# Approximate values from a learned model

ML-PBEsol + SOC run on zirconium telluride ZrTe3 in #11 finished: bulk resistivity at room temperature = 51 μΩ-cm
ML-DFT (PBEsol) run on chromium iridium boride Cr2IrB2 in #58 finished: bulk resistivity at room temperature = 81 μΩ-cm
ML-PBEsol + SOC run on Au7Sn in C2/m finished: bulk resistivity at room temperature = 13.2 μΩ-cm
ML-PBEsol + SOC run on NbIr3 in P-6m2 finished: bulk resistivity at room temperature = 13.5 μΩ-cm
ML-DFT (PBEsol) run on tantalum iron germanide TaFeGe in #62 finished: bulk resistivity at room temperature = 90 μΩ-cm
ML-r2SCAN meta-GGA run on silver aluminum sulfide Ag3AlS4 in #121 finished: bulk resistivity at room temperature = 92 μΩ-cm
ML-r2SCAN meta-GGA run on calcium hafnium titanium nitride CaHf2TiN4 in #74 finished: bulk resistivity at room temperature = 28.3 μΩ-cm
ML-r2SCAN meta-GGA run on titanium iron cobalt silicide TiFeCoSi in #225 finished: bulk resistivity at room temperature = 18.0 μΩ-cm
ML-PBEsol + SOC run on TaHf3 in Pm-3m finished: bulk resistivity at room temperature = 38.5 μΩ-cm
ML-DFT (PBEsol) run on calcium cobalt boride CaCo2B2 in #139 finished: bulk resistivity at room temperature = 17.3 μΩ-cm
ML-DFT (PBEsol) run on Ni3MoIr6Se2 in I4/mmm finished: bulk resistivity at room temperature = 32.0 μΩ-cm
ML-r2SCAN meta-GGA run on Hf3Mg4Sn9TeSe3 in #129 finished: bulk resistivity at room temperature = 28.4 μΩ-cm